# A fitted model's guesses for possibly hypothetical materials

| formula | symmetry | system | theory | remark | result |
|---|---|---|---|---|---|
| cubic CoSi(100)/tetragonal AgAlSe2(110) | - | - | ML-r²SCAN+rVV10 with HSE06 band edges | this method failed a lab check | electron barrier 0.95 eV |
| byströmite (MgSb2O6) | - | (100) facet, from the bulk band edges | ML-HSE06 hybrid DFT | - | ionization energy 9.57 eV |
| amorphous 41.1La2O3·20.2Al2O3·38.7TiO2 | - | - | an ML model of a learned potential | - | density 5.11 g/cm³ |
| AlGaN2(10-10) contacted by YZn3 | - | - | ML-r2SCAN meta-GGA | - | interface energy 0.49 J/m² |
| a-La54As46 | - | - | ML-r²SCAN+rVV10 | a learned potential made the glass | Young's modulus 49.7 GPa |
| Na4BeRe2Cl14 | P-6m2 | - | ML-HSE06 hybrid DFT | - | predicted band gap 2.81 eV |
| a-Ge17As10Se73 | - | - | ML-HSE06 hybrid DFT | a learned potential made the glass | predicted gap without tail states 2.36 eV |
| amorphous Y45Ta35Si20 oxide | - | - | an ML model of a learned potential | - | density 5.67 g/cm³ |